Surrogate-model predictions

- indium gallium zinc oxide (space group P2/m), interstitial Mn next to a S-on-O substitution, ordered alloy phase: ML-predicted HSE06 (remark: shallow levels aren't counted) transition level below conduction band (+6/+5) 2.88 eV
- hexagonal lanthanum sesquioxide, interstitial vanadium next to a Sr-on-La substitution: ML-estimated HSE06 binding energy (positive if they attract) (between neutral defects) 3.97 eV
- bixbyite In2O3 (space group Ia-3), Cl on O's site next to interstitial vanadium (V, which isn't a vacancy): surrogate HSE06 binding energy (positive if they attract) (between neutral defects) -0.41 eV
- diamond-cubic germanium, interstitial Na next to interstitial Cr: estimated HSE06 binding energy (positive if they attract) (Cr_i(0) + Na_i(+1) → Cr_i–Na_i(+1)) 0.37 eV
- rock-salt tantalum(IV) carbide, Ta-vacancy-assisted migration of Ta-site Au: surrogate r²SCAN migration barrier 4.81 eV
- 4H-carborundum, Pd-on-C substitution next to a F-on-Si substitution: surrogate HSE06 binding energy (positive if they attract) (F_Si(0) + Pd_C(0) → F_Si–Pd_C(0)) 3.67 eV
- quartz (silicon(IV) oxide) (space group P3221), interstitial K next to an O-on-Si antisite: surrogate HSE06 (remark: shallow levels aren't counted) transition level above valence band (0/-1) 4.02 eV
- monoclinic hafnium(IV) oxide, P_i diffusion, 1+ charge state: estimated HSE06 migration barrier 2.38 eV
- θ-aluminum(III) oxide, P_i diffusion, 1+ charge state: ML-r²SCAN migration barrier 0.64 eV
- zircon (ZrSiO4), Zr vacancy next to a La-on-Si substitution: estimated HSE06 binding energy (positive if they attract) (Fermi level at the valence band's top) 0.82 eV
- tetragonal strontium titanium trioxide (space group I4/mcm), Li-on-Sr substitution next to a C-on-O substitution: ML-estimated HSE06 binding energy (positive if they attract) (between neutral defects) 2.87 eV
- wurtzite zinc monoxide, interstitial Li next to a Ta-on-Zn substitution: ML-estimated HSE06 (remark: shallow levels aren't counted) transition level above valence band (+4/+3) 1.39 eV
- tetragonal germanium(IV) oxide, Sc-on-Ge substitution next to an Al-on-Ge substitution: ML-predicted HSE06 (remark: shallow levels aren't counted) transition level above valence band (0/-1) 0.72 eV
- monoclinic zirconium(IV) oxide, Mo-on-Zr substitution next to a Cd-on-Zr substitution: estimated HSE06 binding energy (positive if they attract) (Cd_Zr(-1) + Mo_Zr(+2) → Cd_Zr–Mo_Zr(+1)) 0.73 eV
- beta-Ga2O3 (space group C2/m), Hf on Ga's site next to Si on Ga's site: estimated HSE06 binding energy (positive if they attract) (Hf_Ga(+1) + Si_Ga(+1) → Hf_Ga–Si_Ga(+2)) -0.28 eV
- wurtzite gallium mononitride, Si-on-Ga substitution next to a K-on-Ga substitution: surrogate HSE06 binding energy (positive if they attract) (between neutral defects) 3.12 eV